bismuth iron garnet (BIG) / ML-r²SCAN+U shifted to the HSE06 gap / refractive index in the long-wavelength limit: 2.37